{"formula": "SrAl2Ge2O7F2", "sg": "Pnma", "xc": "ML-r2SCAN meta-GGA", "remark": "without LO-TO splitting", "maximum zone-center phonon frequency (no LO-TO splitting) [cm-1]": 928}
{"formula": "Al4ZnHf3", "sg": "Fmmm", "case": "(110)-oriented surface", "xc": "ML-r2SCAN meta-GGA", "surface energy γ [J m-2]": 1.8}
{"formula": "CuHg2GaS4", "sg": "I-4", "case": "Hg on Cu's site", "xc": "ML-HSE06 hybrid DFT", "remark": "further charges may be stable", "(+/0) defect level above the top of the valence band [eV]": 0.9}
{"formula": "Cs2SnP2", "sg": "Ibam", "case": "(010)-oriented surface", "xc": "ML-r2SCAN meta-GGA", "VBM depth below vacuum [eV]": 2.6}